# Predictions of a model fitted to DFT for materials that may not exist (not first-principles results)

O9Sb2Sr2Ti (P2_1/c, no. 14) by ML-HSE06 => predicted energy band gap 4.1 eV
Hg3S8W4 (R3m, no. 160) by ML-HSE06 => predicted energy band gap 1.1 eV